Calculated results with some random noise added

Task: estimate the approximate HSE result for a nearest-neighbor Ti$_{Hf}$–N$_{O}$ pair in monoclinic HfO$_{2}$.
Answer: (2+/-) CTL above the VBM 2.27 eV

Task: estimate the approximate HSE result for As on C's site next to O on C's site in C (Fd-3m) (remark: As_C–O_C(0) has rearranged away from the named sites).
Answer: (+/0) CTL above the VBM 1.73 eV

Q: What does approximate HSE give for C on O's site next to Ga on Si's site in α-quartz SiO2 (P3221) (remark: C_O–Ga_Si can rearrange into a lower defect)?
A: The (0/-) CTL above the VBM is 4.17 eV.

Q: What does approximate HSE give for a nearest-neighbor N$_{O}$–Ga$_{Zr}$ pair in monoclinic ZrO$_{2}$?
A: The (4+/3+) CTL above the VBM is 0.92 eV.

Q: What does approximate HSE give for a nearest-neighbor V$_{O}$–Al$_{Zr}$ pair in HfZrO$_{4}$ (Pc) (ordered alloy)?
A: The (0/-) CTL above the VBM is 4.36 eV.

Task: estimate the approximate HSE result for a nearest-neighbor V$_{Zn}$–V$_{Zn}$ pair in wurtzite ZnO (remark: the host may rearrange around v_Zn–v_Zn(0); the host may rearrange around v_Zn–v_Zn(-1)).
Answer: (0/-) CTL above the VBM 0.79 eV

Q: What does approximate HSE give for a nearest-neighbor Zn$_{Al}$–Zn$_{Al}$ pair in w-AlN?
A: The (+/0) CTL above the VBM is 0.52 eV.

Task: estimate the approximate HSE result for a nearest-neighbor N$_{O}$–Al$_{Ge}$ pair in rutile GeO$_{2}$ (remark: Al_Ge–N_O(+3) has rearranged away from the named sites).
Answer: (3+/-) CTL above the VBM 1.4 eV

Q: What does approximate HSE give for a nearest-neighbor V$_{O}$–Si$_{La}$ pair in hexagonal La$_{2}$O$_{3}$?
A: The (3+/2+) CTL above the VBM is 3.91 eV.

Q: What does approximate HSE give for Ga vacancy in zinc-blende GaAs (F-43m) (remark: v_Ga can rearrange into a lower defect)?
A: The (0/-) CTL above the VBM is 0.35 eV.

Q: What does approximate HSE give for a nearest-neighbor Fe$_{Ga}$–Cd$_{Ga}$ pair in wurtzite GaN?
A: The (+/0) CTL above the VBM is 0.3 eV.

Q: What does approximate HSE give for a nearest-neighbor H$_{i}$–N$_{O}$ pair in InGaZnO$_{4}$ (P2/m) (ordered alloy) (remark: N_O–H_i(+5) may not be converged)?
A: The (5+/0) CTL above the VBM is 0.31 eV.

Q: What does approximate HSE give for a nearest-neighbor Hf$_{Ga}$–Ca$_{Ga}$ pair in monoclinic Ga$_{2}$O$_{3}$?
A: The (+/0) CTL above the VBM is 0.07 eV.

Q: What does approximate HSE give for an Au$_{Si}$ center in diamond cubic Si?
A: The (+/0) CTL above the VBM is -0.03 eV.

Task: estimate the approximate HSE result for Ga on Si's site next to Ti on Si's site in 4H-SiC (P63mc).
Answer: (0/-) CTL above the VBM -0.02 eV

Task: estimate the approximate HSE result for a nearest-neighbor O$_{P}$–Cd$_{Ga}$ pair in zinc-blende GaP.
Answer: (0/2-) CTL above the VBM 1.87 eV

Task: estimate the approximate HSE result for a nearest-neighbor V$_{O}$–Li$_{Mg}$ pair in periclase (MgO).
Answer: (+/0) CTL above the VBM 3.6 eV

Task: estimate the approximate HSE result for a nearest-neighbor V$_{Al}$–Hf$_{Al}$ pair in theta-Al$_{2}$O$_{3}$.
Answer: (+/0) CTL above the VBM 1.09 eV

Task: estimate the approximate HSE result for a nearest-neighbor Cl$_{Se}$–Cl$_{Se}$ pair in 2H-WSe$_{2}$.
Answer: (0/-) CTL above the VBM 1.04 eV